Learned estimates of DFT results for possibly hypothetical materials

We ran ML-r2SCAN and r2SCAN+rVV10 on monoclinic CaCo2GeO6 (C2/m, monoclinic) and found that its electronic polarisability is 14 Å³ per formula unit.